Estimated by a model fitted to DFT

Compound, Functional, Ideal work of separation (W_sep) [J m⁻²]
tetragonal Cu₂ZnGeS₄(001)/orthorhombic antiperovskite Ba₃GeO(010) stack, ML-r2SCAN+rVV10, 1.07
hexagonal LaGa₂(101̄2)/cubic ScSe(100) stack, ML-r2SCAN+rVV10, 1.09